Output of a DFT surrogate for known or invented materials (not calculations).

* Sc2VPO8 in P4/ncc: ML-DFT (r2SCAN) hole effective mass 3.19 m₀
* AsCd2 in P-6m2: ML-DFT (r2SCAN) resistivity ρ at 300 K 52 μΩ cm
* TaNb12In3 in Fm-3, (210) facet: ML-DFT (r2SCAN) work function 3.99 eV
* film of Sr on AlN(0001): ML-r2SCAN with HSE06 band edges (remark: this method failed a lab check) Schottky barrier Φn 1.84 eV